Estimates, from a fitted model

# ML-estimated in-plane lattice constant [angstroms]; ML-estimated Debye temperature θ_D [kelvins]
Ba₀.₆Sm₀.₄Mg₂Sb₂ (space group #164): 4.73, 255